ML-r2SCAN+rVV10 with HSE06 band edges predicts that the Pt3Sn(111)/HfO2(100) (polar orthorhombic hafnia structure) interface has an Ec − EF at the interface of 2.35 eV. ML-r2SCAN+rVV10 with HSE06 band edges gives the CuAu(101)/GeO2(110) (rutile structure) interface an Ec − EF at the interface of 0.52 eV. ML-r2SCAN+rVV10 with HSE06 band edges gives CuAu(101) on La2SiO5(−101) (X1 oxyorthosilicate structure) an Ec − EF at the interface of 3.18 eV. ML-r2SCAN+rVV10 with HSE06 band edges predicts that the Tl(0001)/LiCl(110) (rock salt type) interface has an Ec − EF at the interface of 3.47 eV. ML-r2SCAN+rVV10 with HSE06 band edges gives the Ag(111)/MgTiO3(0001) (ilmenite type) interface an Ec − EF at the interface of 2.42 eV. ML-r2SCAN+rVV10 with HSE06 band edges predicts that the Pt(001)/Li3PO4(110) (lithiophosphate type) interface has an Ec − EF at the interface of 5.22 eV. ML-r2SCAN+rVV10 with HSE06 band edges predicts that the Hf(0001)/WO3(−101) (monoclinic tungsten trioxide type) interface has an Ec − EF at the interface of -0.06 eV. ML-r2SCAN+rVV10 with HSE06 band edges gives the Mo(110)/In2O3(110) (bixbyite structure) interface an Ec − EF at the interface of -0.58 eV. ML-r2SCAN+rVV10 with HSE06 band edges gives the Ta(110)/La2SiO5(100) (X1 oxyorthosilicate type) interface an Ec − EF at the interface of 1.82 eV. ML-r2SCAN+rVV10 with HSE06 band edges gives the Sn(100)/MgSiN2(100) (β-NaFeO2 type) interface an Ec − EF at the interface of 3.16 eV. ML-r2SCAN+rVV10 with HSE06 band edges predicts that Cu3Au(111) on WO3(001) (monoclinic tungsten trioxide structure) has an Ec − EF at the interface of 0.27 eV. ML-r2SCAN+rVV10 with HSE06 band edges gives the W(110)/KCl(001) (rock salt type) interface an Ec − EF at the interface of 2.47 eV. ML-r2SCAN+rVV10 with HSE06 band edges gives the Tl(0001)/HfO2(101) (tetragonal zirconia structure) interface an Ec − EF at the interface of 1.71 eV. ML-r2SCAN+rVV10 with HSE06 band edges gives the Ag(111)/MgSiN2(010) (β-NaFeO2 type) interface an Ec − EF at the interface of 2.99 eV. ML-r2SCAN+rVV10 with HSE06 band edges gives CuAu(101) on Sr-ended SrSnO3(010) (orthorhombic perovskite structure) an Ec − EF at the interface of 0.96 eV. ML-r2SCAN+rVV10 with HSE06 band edges predicts that the Cd(0001)/HfGeO4(001) (scheelite type) interface has an Ec − EF at the interface of 1.26 eV.